Rough figures, taken from calculations and perturbed at random.

The short answer is that the approximate HSE06 metastable (−1/−2) double acceptor level above the valence band for N on O's site next to interstitial F in monoclinic ZrO2 (P21/c) (remark: N_O–F_i can rearrange into a lower defect) is 2.38 eV.
Evaluating the (+3/+2) triple donor level above the valence band for Sn on Hf's site next to interstitial Cu in monoclinic HfO2 (P21/c) with approximate PBE0 gives about 0.96 eV.
The approximate HSE06 result for the binding energy of the complex (N_{O} (q = -1) + Zn_{Cu} (q = +1) -> (N_{O}-Zn_{Cu}) (q = 0), positive if bound) of the complex formed by a Zn-on-Cu substitution and a N-on-O substitution in cuprite Cu2O is 1.1 eV.
For a β-AlIn0.5Ga0.5O3/β-Al0.75Ga1.25O3 heterostructure on β-Al0.75Ga1.25O3(010), the CBO (β-Al0.75Ga1.25O3 − β-AlIn0.5Ga0.5O3) at the approximate dielectric-dependent hybrid + spin-orbit coupling level of theory is about 1.0 eV.
Within the approximate r2SCAN approximation, the upper bound for the barrier height of long-range 3-D migration for diffusion of the S_{O}-V_{O} complex in BeO (P6_3mc, wurtzite, charge state 0) (remark: At the highest saddle the closed shell isn't the lowest electronic state) takes the value about 5.63 eV.
Method: approximate HSE06 + spin-orbit coupling; property: VBO (CdSe − Cd0.5625Mg0.4375S0.25Se0.75); structure: a CdSe/Cd0.5625Mg0.4375S0.25Se0.75 heterostructure on ZnTe(001); value: about 0.7 eV.
